Approximate values: calculated results with some random noise added.

The binding energy (positive if they attract) (between neutral defects) obtained with approximate hybrid DFT (HSE06) for the (Al_C + Sn_C) complex in diamond (carbon) is about 1.27 eV.
In the approximate hybrid DFT (HSE06) description of the (Zn_Si + Co_i) complex in Si (silicon), the binding energy (positive if they attract) (between neutral defects) is 1.8 eV.
The value we adopt for the approximate hybrid DFT (HSE06) binding energy (positive if they attract) (between neutral defects) of the (F_O + N_i) complex in monoclinic hafnium oxide (remark: F_O–N_i can rearrange into a lower defect; N_i can rearrange into a lower defect) is 3.52 eV.
Approximate hybrid DFT (HSE06) | the (F_O + P_Si) complex in alpha-quartz silica (remark: the host may rearrange around F_O(0)) | binding energy (positive if they attract) (between neutral defects) | about 4.59 eV
When the (Be_In + Cd_In) complex in InP (indium phosphide) (remark: the host may rearrange around Be_In–Cd_In(0)) is treated with approximate hybrid DFT (HSE06), the binding energy (positive if they attract) (between neutral defects) is about 0.3 eV.
We report the approximate hybrid DFT (HSE06) binding energy (positive if they attract) (between neutral defects) for W on Hf's site next to Y on Zr's site in HfZrO4 (Pc, an ordered alloy) as 3.14 eV.
Entry for Lu on Hf's site next to Sn on Hf's site in monoclinic HfO2 (P21/c): approximate hybrid DFT (HSE06) binding energy (positive if they attract) (between neutral defects) = about 0.0 eV.
Method: approximate hybrid DFT (HSE06); property: binding energy (positive if they attract) (between neutral defects); structure: the (O_N + O_N) complex in BN (boron nitride) (F-43m, cubic); value: 1.3 eV.
Within approximate hybrid DFT (HSE06), the binding energy (positive if they attract) (between neutral defects) for the (Ge_Al + Si_Al) complex in AlN (aluminum nitride) comes to about 2.56 eV.
System: the (Sn_Si + Sn_Si) complex in low quartz (silica); functional: approximate hybrid DFT (HSE06); binding energy (positive if they attract) (between neutral defects): 0.15 eV.
